Estimates for ideal, clean interfaces

Crystal, Theory, Remark, Interfacial work of separation [J/m2]
tetragonal Ta3B2 (111) on top of hexagonal LaSeF (10-12), estimated r2SCAN+rVV10, this method failed a lab check: work of separation, 1.91
cubic ScPtSb (110) on top of cubic KCl (110), estimated r2SCAN+rVV10, -, 0.78
cubic LaZn (100) on top of rhombohedral CuAlO2 (01-12), estimated r2SCAN+rVV10, this method failed a lab check: work of separation, 1.32
cubic C (100) on top of tetragonal XeIF7 (001), estimated r2SCAN+rVV10, -, 0.91
trigonal CaCd2P2 (0001) on top of cubic Rb2O (111), estimated r2SCAN+rVV10, -, 0.58
hexagonal V2AlC (0001) on top of trigonal SrGeTeO6 (11-20), estimated r2SCAN+rVV10, this method failed a lab check: work of separation, 4.73
hexagonal Mg (0001) on top of rhombohedral B13C2 (01-15), estimated r2SCAN+rVV10, -, 2.86
β′-TaRu (101) on top of tetragonal Nb5Te4 (110), estimated r2SCAN+rVV10, -, 2.18
cubic Nb3Pt (100) on top of β-W (111), estimated r2SCAN+rVV10, -, 5.33
orthorhombic PdGe (011) on top of cubic NaBr (110), estimated r2SCAN+rVV10, this method failed a lab check: work of separation, 0.37
Pm-3m Pd3Sn(111) on R-3 ScCl3(0001), estimated r2SCAN+rVV10, this method failed a lab check: work of separation, 0.31
R-3m Bi2Te3(0001) on F-43m InAs(111)A, estimated r2SCAN+rVV10, -, 0.35
Cu3Au(111) on Si-ended La2SiO5(010) (X1 oxyorthosilicate structure), estimated r2SCAN+rVV10, this method failed a lab check: a work of adhesion's change between two substrates, 0.84
hexagonal Ta2GaC (0001) on top of monoclinic YTaO4 (001), estimated r2SCAN+rVV10, this method failed a lab check: work of separation, 2.22
P63/mmc AlTi4N3(0001) on P4/mmm FePt(001), estimated r2SCAN+rVV10, -, 5.42
Fddd TiSi2(001) on R-3m Sr3V2O8(0001), estimated r2SCAN+rVV10, this method failed a lab check: work of separation, 0.87
orthorhombic FeB (110) on top of cubic Cs2PbCl6 (110), estimated r2SCAN+rVV10, this method failed a lab check: work of separation, 0.9
orthorhombic BaGeO3 (001) on top of cubic CuI (110), estimated r2SCAN+rVV10, -, 0.4
P21/c Pt5Se4(001) on Fm-3m K2PdCl6(100), estimated r2SCAN+rVV10, this method failed a lab check: work of separation, 0.33
hexagonal Sc5Ge3 (0001) on top of rhombohedral SmSI (0001), estimated r2SCAN+rVV10, this method failed a lab check: work of separation, 1.01
monoclinic Ni3Sn4 (100) on top of tetragonal CuGaSe2 (101), estimated r2SCAN+rVV10, this method failed a lab check: work of separation, 1.56
R-3c LaCuO3(01-12) on I4/mcm Pt3Ge(112), estimated r2SCAN+rVV10, -, 2.79
monoclinic MoO2 (100) on top of orthorhombic AlGaN2 (100) [wurtzite (11-20)], estimated r2SCAN+rVV10, this method failed a lab check: work of separation, 3.17
monoclinic ScTaO4 (110) on top of rhombohedral Ga2O3 (01-12), estimated r2SCAN+rVV10, -, 1.36